According to ML-DFT-r2SCAN, amorphous 62.4HfO$_{2}$·30.1ZrO$_{2}$·5.4Al$_{2}$O$_{3}$·2.2Sc$_{2}$O$_{3}$ (remark: a learned potential made the glass) has a static relative permittivity ε$_{r}$ of 19.7.
According to ML-DFT-r2SCAN, amorphous 64.5HfO$_{2}$·29La$_{2}$O$_{3}$·6.5SiO$_{2}$ (remark: a learned potential made the glass) has a static relative permittivity ε$_{r}$ of 21.2.
At the ML-DFT-r2SCAN level, a-Sn$_{2}$Ge$_{31}$As$_{25}$Se$_{42}$ (remark: a learned potential made the glass) shows a static relative permittivity ε$_{r}$ of 15.3.
At the ML-DFT-r2SCAN level, a-Ge$_{62}$Si$_{12}$Se$_{26}$ (remark: a learned potential made the glass) shows a static relative permittivity ε$_{r}$ of 18.7.
According to ML-DFT-r2SCAN, a-Hf$_{0.62}$Y$_{0.38}$O$_{0.724}$N$_{0.724}$ (remark: a learned potential made the glass) has a static relative permittivity ε$_{r}$ of 22.8.
At the ML-DFT-r2SCAN level, a-In$_{14}$Ge$_{15}$Se$_{71}$ (remark: a learned potential made the glass) shows a static relative permittivity ε$_{r}$ of 11.9.
According to ML-DFT-r2SCAN, amorphous 34.2La$_{2}$O$_{3}$·65.8HfO$_{2}$ (remark: a learned potential made the glass) has a static relative permittivity ε$_{r}$ of 22.4.
At the ML-DFT-r2SCAN level, amorphous 78.9TiO$_{2}$·11.1Ta$_{2}$O$_{5}$·10SiO$_{2}$ (remark: a learned potential made the glass) shows a static relative permittivity ε$_{r}$ of 23.3.
According to ML-DFT-r2SCAN, amorphous 90.7ZrO$_{2}$·9.3Ta$_{2}$O$_{5}$ (remark: a learned potential made the glass) has a static relative permittivity ε$_{r}$ of 23.6.
At the ML-DFT-r2SCAN level, a-Al$_{0.54}$Ba$_{0.46}$O$_{0.847}$N$_{0.282}$ (remark: a learned potential made the glass) shows a static relative permittivity ε$_{r}$ of 13.6.
According to ML-DFT-r2SCAN, a-Hf$_{41}$N$_{59}$ (3.016 g/cm3) (remark: a learned potential made the glass) has a static relative permittivity ε$_{r}$ of 19.8.
At the ML-DFT-r2SCAN level, amorphous 44.5Al$_{2}$O$_{3}$·37.3Ta$_{2}$O$_{5}$·18.2GeO$_{2}$ (remark: a learned potential made the glass) shows a static relative permittivity ε$_{r}$ of 11.6.
According to ML-DFT-r2SCAN, amorphous Ta61Al28Ge11 oxide (remark: a learned potential made the glass) has a static relative permittivity ε$_{r}$ of 13.1.
At the ML-DFT-r2SCAN level, amorphous Hf47Nb27W26 oxide (remark: a learned potential made the glass) shows a static relative permittivity ε$_{r}$ of 15.2.
At the ML-DFT-r2SCAN level, a-Ga$_{7}$Ge$_{27}$Te$_{26}$S$_{40}$ (remark: a learned potential made the glass) shows a static relative permittivity ε$_{r}$ of 13.6.
At the ML-DFT-r2SCAN level, amorphous 57.6In$_{2}$O$_{3}$·30.5SnO$_{2}$·6.8Ta$_{2}$O$_{5}$·5.1B$_{2}$O$_{3}$ (remark: a learned potential made the glass) shows a static relative permittivity ε$_{r}$ of 16.1.